SrBaZnSbAs in No. 36
functional: ML-r2SCAN+rVV10
bandgap pressure coefficient α<sub>P</sub>: -17 meV/GPa

MgSbF5 in Cm
functional: ML-r2SCAN+rVV10
compressional wave velocity: 3.94 km s⁻¹

Na2LaNp3Ba12 in R-3m
functional: ML-r2SCAN
DOS at E<sub>F</sub> with SOC: 0.85 per eV per atom

SrCa2Ag in Cmcm
functional: ML-r2SCAN
lightness (L*): 88.2

Y<sub>6</sub>Mg<sub>6</sub>NiAg<sub>4</sub>Pd in No. 189
functional: ML-r2SCAN
Re(ε) at 633 nm: -7.9

intermetallic ScCd<sub>2</sub> in No. 227
functional: ML-r2SCAN
Re(ε) at 633 nm: -4.8

intermetallic Ni<sub>4</sub>CuTi<sub>5</sub> in No. 123
functional: ML-r2SCAN
ε<sub>2</sub> at 2 eV excluding the intraband (Drude) term: 10.1

ZrSeO<sub>4</sub> in No. 9, O monovacancy (VO), growth conditions giving the lowest defect formation energy
functional: ML-r2SCAN with HSE06 band edges
remark: further charges may be stable
E<sub>form</sub> at the VBM (q = +1): -0.35 eV